ML estimates for materials that may not exist (not calculations)

compound & method & remark & mass density [g cm⁻³] \\
\hline
amorphous Sn37Mg33In20Zr10 oxide & ML-r2SCAN+rVV10 & a learned potential made the glass & 5.67 \\
amorphous Fe66Co15La7Ge12 alloy & ML-r2SCAN & a learned potential made the glass & 7.58 \\
a-(TiO2)0.901(B2O3)0.055(Y2O3)0.044 & ML-r2SCAN+rVV10 & a learned potential made the glass & 3.91 \\
a-(Bi2O3)0.86(Na2O)0.14 & ML-r2SCAN+rVV10 & a learned potential made the glass & 7.86 \\
amorphous Zr47Co43Ge10 & ML-r2SCAN & a learned potential made the glass & 7.49 \\
a-Ge41Sb29Se6S24 & ML-r2SCAN+rVV10 & a learned potential made the glass & 4.85 \\
a-Sn0.71Zr0.16Ti0.13O0.959N0.694 & ML-r2SCAN+rVV10 & a learned potential made the glass & 6.06 \\
a-Si17Te38Se45 & ML-r2SCAN+rVV10 & a learned potential made the glass & 4.43 \\
amorphous 21.2Al2O3·40ZnO·38.8SnO2 & ML-r2SCAN+rVV10 & a learned potential made the glass & 5.23 \\
a-W16Ge37Te7Se40 & ML-r2SCAN+rVV10 & a learned potential made the glass & 5.98 \\
amorphous Y oxynitride with 45% N & ML-r2SCAN+rVV10 & a learned potential made the glass & 4.99 \\
amorphous 37.2HfO2·34.6GeO2·16.7Ga2O3·11.5In2O3 & ML-r2SCAN+rVV10 & a learned potential made the glass & 6.52 \\
amorphous 34.3In2O3·50.7SnO2·11.2Al2O3·3.7Ga2O3 & ML-r2SCAN+rVV10 & a learned potential made the glass & 6.28 \\
a-Si0.51B0.28W0.21O1.505N0.376 & ML-r2SCAN+rVV10 & a learned potential made the glass & 3.56 \\
amorphous Ge41Sb20Te28Ag11 & ML-r2SCAN+rVV10 & a learned potential made the glass & 6.02 \\
amorphous Co61Ni25W14 alloy & ML-r2SCAN & a learned potential made the glass & 11.03 \\
a-La0.95Zn0.05O0.316N0.773 & ML-r2SCAN+rVV10 & a learned potential made the glass & 6.09 \\
a-Zr0.97Y0.03O0.794N0.794 & ML-r2SCAN+rVV10 & a learned potential made the glass & 5.57 \\
a-(TiO2)0.835(SrO)0.134(Ta2O5)0.031 & ML-r2SCAN+rVV10 & a learned potential made the glass & 4.34 \\
amorphous La48Pt38Si14 oxide & ML-r2SCAN+rVV10 & a learned potential made the glass & 6.66 \\
a-Sn9As22Se69 & ML-r2SCAN+rVV10 & a learned potential made the glass & 4.52 \\
a-Si0.64Al0.36O0.626N0.796 & ML-r2SCAN+rVV10 & a learned potential made the glass & 2.94 \\
a-Si0.88Al0.12O1.116N0.55 & ML-r2SCAN+rVV10 & a learned potential made the glass & 2.63 \\
amorphous 48.7MgO·47.7HfO2·3.6La2O3 & ML-r2SCAN+rVV10 & a learned potential made the glass & 6.88 \\